Output of a DFT surrogate for real and hypothetical materials (not simulated directly):

Compound, Symmetry, Case, Functional, Result
Zn3B2O6, "Pnnm, no. 58", -, ML-r2SCAN + SOC, conduction-electron spin splitting 0 meV
Sn2Sc, "I4_1/amd, no. 141", (001) slab, ML-r²SCAN, isotropic part of the surface stress tensor (positive for tension) 1.2 N/m